Calculated results with some random noise added

According to approximate HSE06, a single Hf vacancy immediately neighbouring an extra H atom between lattice sites in monoclinic HfO2 (remark: the host may rearrange around v_Hf–H_i(-5); v_Hf–H_i(-5) may not be converged) has a ε(-3/-5) − E_V of 5 eV. At the approximate HSE06 level, one F atom in an interstitial position directly beside a single Sc atom replacing Ga in wurtzite GaN [P63mc] (remark: Sc_Ga–F_i(+1) can rearrange into a lower defect; Sc_Ga–F_i can rearrange into a lower defect; the host may rearrange around Sc_Ga–F_i(+1)) shows a transition level above valence band (+1/-1) of 0.41 eV. According to approximate HSE06, the S-on-C substitution adjacent to C at an interstitial site in 4H-SiC [P63mc] (remark: S_C–C_i(0) has rearranged away from the named sites) has a E_B (neutral) of 2.83 eV. According to approximate HSE06, Ge at an Al site paired with a H interstitial in α-Al2O3 [R-3c] has a 0/-1 thermodynamic level (from VBM) of 5.88 eV.